Machine-learning estimates, not calculations

Crystal  Symmetry  Case  Theory  Result
HfSiO4  I41/amd  Te hopping via vacancies, zircon-type, on O's site, paired with a vacancy of O, charge 0  ML-estimated r2SCAN  migration barrier 4.51 eV
tetragonal ZrO2  -  Ge_i(+2)  ML-estimated HSE06  energy barrier for diffusion (excluding formation) 1.74 eV
4H-SiC  -  Ta_Si bound to a nearest-neighbour Si vacancy, q = +2  ML-estimated r2SCAN  activation energy for migration 5.44 eV
TiO2  -  Pd in interstitial configuration in the 0 charge state, rutile  ML-estimated r2SCAN  kinetic barrier to long-range diffusion 0.64 eV